Neural-network predictions for known or invented materials

amorphous Si22As25Se53
functional: ML-r²SCAN+D3
remark: a learned potential made the glass
estimated band gap excluding tail states: 2.0 eV

non-crystalline Si0.96Zn0.04O1.96
functional: ML-r²SCAN with HSE06's shift
remark: a learned potential made the glass; this method failed a lab check
estimated Tauc gap energy ET: 7.2 eV

trigonal Y7In2AlB4 (P-3m1, #164)
functional: ML-DFT-r2SCAN
shear modulus: 46 GPa

a-Tb0.8Si0.2O1.6 gate dielectric on Si
functional: ML-r²SCAN with hybrid band edges
remark: a learned potential made the glass; this method failed a lab check; 4f levels left out
conduction band discontinuity (Tb0.8Si0.2O1.6 minus Si): 1.9 eV